Si₁₋ₓGeₓ (x = 0.75)/Si₁₋ₓGeₓ (x = 0.25) interface, (001) orientation, at the in-plane lattice constant of Si₀.₅₃₁₂₅Ge₀.₄₆₈₇₅ / ML-HSE06+SOC (remark: this method failed a lab check) / electron barrier from the first layer into the second -0.37 eV